Machine-learning estimates, not calculations

compound, theory, remark, work of separation [J/m^2]
PtSi(011) [Pnma] on Pd4S(100) [P-421c], ML-estimated r²SCAN+rVV10, -, 3.69
HfZrO4(001) [P-1] [baddeleyite (001)] on PrN(100) [Fm-3m], ML-estimated r²SCAN+rVV10, -, 1.87
Ni3Ge(110) [Pm-3m] on AlAs(110) [F-43m], ML-estimated r²SCAN+rVV10, this method failed a lab check: work of separation, 2.82
NdGa2(10-11) [P6/mmm] on MnAl(001) [P4/mmm], ML-estimated r²SCAN+rVV10, -, 2.85